Surrogate-model predictions

Task: estimate the ML-estimated DFT-HSE06 result for the N interstitial complexed with an In atom occupying a Hf lattice site ($\mathrm{N_{i}}$–$\mathrm{In_{Hf}}$) in monoclinic HfO$_2$ (remark: shallow levels aren't counted).
Answer: charge-state transition level (2-/4-) referenced to the VBM 3.92 eV